Rough figures, taken from calculations and perturbed at random

Task: estimate the approximate HSE06 result for an O vacancy defect adjacent to Mg incorporated on the Zn sublattice in B4 zinc oxide.
Answer: binding energy (positive if they attract) (between neutral defects) -0.46 eV

Q: What does approximate HSE06 give for interstitial Br diffusion in zinc blende boron nitride (q = +1)?
A: The migration barrier (in all three dimensions) is 6.32 eV.

Task: estimate the approximate HSE06 result for interstitial H adjacent to a N vacancy defect in wurtzite aluminum nitride.
Answer: binding energy (positive if they attract) (v_N(-1) + H_i(-1) → v_N–H_i(-2)) 0.67 eV

Task: estimate the approximate r²SCAN result for interstitial vanadium diffusion in zinc blende gallium arsenide (q = +2, unpaired electrons: 3).
Answer: migration barrier (in all three dimensions) 1.13 eV

Task: estimate the approximate HSE06 result for a Ge vacancy defect adjacent to P incorporated on the Ge sublattice in α-quartz germanium dioxide (remark: the host may rearrange around P_Ge–v_Ge(0); P_Ge–v_Ge can rearrange into a lower defect; v_Ge can rearrange into a lower defect).
Answer: binding energy (positive if they attract) (P_Ge(+1) + v_Ge(-1) → P_Ge–v_Ge(0)) 1.95 eV

Task: estimate the approximate HSE06 result for Al on Zr's site next to N on O's site in monoclinic ZrO2 (space group P21/c) (remark: the host may rearrange around Al_Zr–N_O(0)).
Answer: binding energy (positive if they attract) (between neutral defects) 2.31 eV

Q: What does approximate HSE06 give for La on Hf's site next to Sc on Hf's site in monoclinic HfO2 (space group P21/c) (remark: the host may rearrange around La_Hf–Sc_Hf(0))?
A: The transition level above valence band (0/-2) is 1.08 eV.

Q: What does approximate HSE06 give for N incorporated on the O sublattice adjacent to Mg incorporated on the Al sublattice in sapphire (alumina)?
A: The binding energy (positive if they attract) (between neutral defects) is 1.9 eV.